At the ML-DD-RSH-CAM level, interstitial H in YVO4 (Cmcm) (remark: further charges may be stable) shows a transition level above valence band (+1/0) of 3.52 eV. At the ML-r2SCAN+rVV10 level, Nb(110) on top of hexagonal MoTe2(0001) (remark: this method failed a lab check) shows a work of separation of 1.46 J/m². At the ML-r2SCAN+rVV10 level, orthorhombic CaPt2As (Pnma, #62) shows an estimated band gap of 0.00 eV. At the ML-r2SCAN level, K3Nd(AsO4)2 (P21/m) shows an energy of formation of -2.21 eV/atom.